## monoclinic HfMn(001) surface [C2/m]
ML-r²SCAN results
work function φ: 3.56 eV

## cubic Sc6Mn6Ga17 [Fm-3m]
ML-r²SCAN results
bulk modulus B_0: 85 GPa

## orthorhombic Ca2BiCrO6 [Cmc21], O vacancy diffusion, ion charge: -2, path: the easiest
ML-HSE06 on a learned potential's paths results
activation barrier for hopping: 0.61 eV

## ScCo6In4Ga2 [P6/mmm]
ML-r²SCAN results
bulk modulus B_0: 112 GPa

## amorphous S94Ti6 oxide
ML-HSE06 results
remark: a learned potential made the glass
estimated bandgap with tail states: 4.50 eV

## trigonal CrInWO6 [P-31c]
ML-r²SCAN+U results
estimated band-gap energy: 2.33 eV

## triclinic monocalcium silicate [P-1]
ML-HSE06, on the structure from r²SCAN results
high-frequency dielectric constant (HSE06): 2.67

## triclinic RbK2GdAs2O8 [P-1]
ML-r²SCAN+U results
E_f: -2.27 eV per atom

## tetragonal Ba2Ag(100) surface [P42/mnm]
ML-r²SCAN results
γ_surf: 0.38 J/m^2

## orthorhombic W2FeB2(010) surface [Immm]
ML-r²SCAN results
E_ads(N) from r2SCAN: -1.81 eV

## monoclinic MnFeS4 [P2/m], neutral Mn vacancy (V_Mn), Mn-rich
ML-r²SCAN+rVV10 results
formation energy: 4.24 eV

## rhombohedral Cu7GaCr6O14 [R-3]
ML-r²SCAN+U results
remark: without LO-TO splitting
maximum zone-center phonon frequency (no LO-TO splitting): 737 cm⁻¹

## tetragonal Sc24Bi4PbC7S12 [P4mm]
ML-r²SCAN results
E_f: -1.45 eV per atom

## rhombohedral ordered CdTe0.5S0.5(10-11) surface [R3m], from the bulk band edges
ML-r²SCAN results
ionisation energy: 5.49 eV

## trigonal W2MoN5 [P31m], neutral N vacancy (V_N), N-rich
ML-r²SCAN results
formation energy: 1.19 eV

## C2/c Pd5B2(100) on Fddd Ag2SeO4(011), fit 2
ML-r²SCAN+rVV10 with HSE06 band edges results
remark: this method failed a lab check
electron Schottky barrier: 0.41 eV